formula, theory, remark, valence offset (film less substrate) [eV]
cubic NaBr(100)/cubic InP(110) junction, ML-r2SCAN+rVV10 with HSE06 band edges, -, -2.1
orthorhombic MgTi2O5(001)/cubic Na3OCl(100) junction, ML-r2SCAN+rVV10 with HSE06 band edges, -, -0.7
orthorhombic SrCO3(001)/rhombohedral Al4C3(0001) junction, ML-r2SCAN+rVV10 with HSE06 band edges, -, -3.3
"tetragonal Ba3In2O6(001)/tetragonal AgGaS2(101) junction, lattice match 2", ML-r2SCAN+rVV10 with HSE06 band edges, -, -0.7
Pnma GeSe(100) on Imma Zn2SnO4(001) [spinel (100)], ML-r2SCAN+rVV10 with HSE06 band edges, -, 2.3
cubic MgO(100)/tetragonal BaAu2O4(112) junction, ML-r2SCAN+rVV10 with HSE06 band edges, -, -0.3
orthorhombic SrSnO3(010)/orthorhombic SrGd2O4(001) junction, ML-r2SCAN+rVV10 with HSE06 band edges, 4f levels left out, -0.7
R-3m KLaS2(10-14) on I4/mmm BaO2(001), ML-r2SCAN+rVV10 with HSE06 band edges, -, 0.7
R-3c GaBO3(10-14) on I4/mmm KAgO(110), ML-r2SCAN+rVV10 with HSE06 band edges, -, -3.1
tetragonal ZnCN2(110)/cubic Ho2O3(110) junction, ML-r2SCAN+rVV10 with HSE06 band edges, 4f levels left out, 0.5
P42/mnm MgF2(101) on F-43m AlSb(110), ML-r2SCAN+rVV10 with HSE06 band edges, -, -6.4
P42/mnm GeO2(100) on Cmce BaB2Se6(001), ML-r2SCAN+rVV10 with HSE06 band edges, -, -3.1
Immm RbO(011) on F-43m InAs(110), ML-r2SCAN+rVV10 with HSE06 band edges, -, 0.1
tetragonal CaMoO4(001)/cubic TlCl(100) junction, ML-r2SCAN+rVV10 with HSE06 band edges, -, -2.9
Fm-3m CdF2(111) on P42/n Ag4SiO4(101), ML-r2SCAN+rVV10 with HSE06 band edges, -, -3.2
Cmcm CaPtO3(001) on P63/mmc MoS2(0001), ML-r2SCAN+rVV10 with HSE06 band edges, -, -0.3
rhombohedral SnSb2Te4(0001)/orthorhombic InVO4(010) junction, ML-r2SCAN+rVV10 with HSE06 band edges, -, 4.1
"orthorhombic FeSe2(101)/orthorhombic CsS(101) junction, lattice match 4", ML-r2SCAN+rVV10 with HSE06 band edges, -, -0.1
P63/mmc MoTe2(0001) on R-3m BaSiF6(11-20), ML-r2SCAN+rVV10 with HSE06 band edges, -, 5.3
cubic CdSe(100)/hexagonal AgAlO2(10-10) junction, ML-r2SCAN+rVV10 with HSE06 band edges, -, 1.2
tetragonal ZnIn2Te4(100)/hexagonal MoSe2(0001) junction, ML-r2SCAN+rVV10 with HSE06 band edges, -, -0.6
trigonal SiO2(01-11)/orthorhombic SiSe2(010) junction, ML-r2SCAN+rVV10 with HSE06 band edges, -, -2.8
tetragonal Ag2ZnSnS4(001)/cubic Cu2O(110) junction, ML-r2SCAN+rVV10 with HSE06 band edges, -, -0.6
I-42d AgAlSe2(101) on I4/mmm BaO2(001), ML-r2SCAN+rVV10 with HSE06 band edges, -, 0.5